Estimates, from a fitted model

compound | ML-estimated electrical resistivity [μΩ cm]
InRuGe is 124
ZrCeIn4 is 58
MnZrSi is 129
EuLa2P2 is 198
FeMnP2 is 191
Ce1.9Nd0.1In8Pt is 30.4
Zr0.8Ta0.2B2 is 10.9
AlMn2 is 58
AuPtTl2 is 21.7
Nb2TlN is 64
Ag11Sb3 is 23.6
Sc0.9Hf0.1Si is 51
InTa4Se8 is 449
ScMn6In6 is 93
Cu3Al is 5.1
VCrGdO is 278
CoGa4Tb is 29.1
Ni4LaSb12 is 82
SnNiLa2 is 191
HfZn0.04B11.96 is 22.8
Pd5Eu is 23.8
Ca3Ge13Ir4 is 194
Zr0.8Ti0.2As is 220
GdAs12Fe4 is 320
MnLa5Ge3 is 380
InYb2CuGe2 is 68
Zr14Rh51 (P6/m) is 25.0
Re2PrLaB2C3 is 111
CeSb2Ir3 is 106
Mn2Si is 128
Ni3FeO6 is 245
GaFeMn2 is 237